Learned estimates of DFT results for real and hypothetical materials (not simulated directly)

At the ML-PBE0 level, monoclinic CaAcGaTiPo6 (P21/m) (remark: without LO-TO splitting) shows a highest Γ-point phonon frequency of 238 cm⁻¹. According to ML-r2SCAN meta-GGA, the tetragonal Sc5Pt4Al (1 1 5) surface (P4/mmm) has an electron work function of 3.64 eV.